# A fitted model's guesses for materials that may not exist (not calculations)

| Crystal | Space group | Theory | Luminous transmittance of a 10 nm thick film [%] |
|---|---|---|---|
| TcAl2 | I4/mmm | ML-r2SCAN | 36 |